Estimated by a model fitted to DFT

a film of CuMnAs(100) on Si(100) was studied in ML-predicted r2SCAN+rVV10 (remark: this method failed a lab check: work of separation), where its work of separation equals 2.13 J/m2. P63/mmc AuSn(0001) on P63mc MoN(11-20) was studied in ML-predicted r2SCAN+rVV10, where its work of separation equals 2.24 J/m2. Within ML-predicted r2SCAN+rVV10, a film of TiC(100) on KPrTe2(10-14) (remark: this method failed a lab check: work of separation) is found to have a work of separation of 0.57 J/m2. Fm-3m PaN(100) on R-3c Al2O3(01-12) was studied in ML-predicted r2SCAN+rVV10 (remark: this method failed a lab check: work of separation), where its work of separation equals 2.23 J/m2.